{"formula": "tetragonal Fe3Ga2V4", "sg": "P4/mmm, no. 123", "xc": "ML-r²SCAN", "R(450 nm) [%]": 54}
{"formula": "orthorhombic Ru4Mg2As3", "sg": "Cmce, no. 64", "xc": "ML-r²SCAN", "R(450 nm) [%]": 47}
{"formula": "rhombohedral Sc21Zr2Te3Se19", "sg": "R-3m, no. 166", "xc": "ML-r²SCAN", "R(450 nm) [%]": 15}
{"formula": "cubic Rh2PdS4", "sg": "Fd-3m, no. 227", "xc": "ML-r²SCAN", "R(450 nm) [%]": 46}
{"formula": "tetragonal InBi9Mg2", "sg": "P4/mmm, no. 123", "xc": "ML-r²SCAN", "R(450 nm) [%]": 75}
{"formula": "tetragonal Pt5MgP", "sg": "P4/mmm, no. 123", "xc": "ML-r²SCAN", "R(450 nm) [%]": 60}
{"formula": "orthorhombic PdTl2Te2", "sg": "Pbam, no. 55", "xc": "ML-r²SCAN", "R(450 nm) [%]": 47}
{"formula": "monoclinic Sc4AsTe2S", "sg": "P2/m, no. 10", "xc": "ML-r²SCAN", "R(450 nm) [%]": 28}
{"formula": "rhombohedral ordered LaMg1.5Zn0.5", "sg": "R-3m, no. 166", "xc": "ML-r²SCAN", "R(450 nm) [%]": 63}
{"formula": "CaRh2Pt8", "sg": "C2/m", "xc": "ML-r²SCAN", "R(450 nm) [%]": 67}
{"formula": "tetragonal CaMg3La4", "sg": "P4/mmm, no. 123", "xc": "ML-r²SCAN", "R(450 nm) [%]": 57}
{"formula": "tetragonal Sc4P3", "sg": "I4/mmm, no. 139", "xc": "ML-r²SCAN", "R(450 nm) [%]": 37}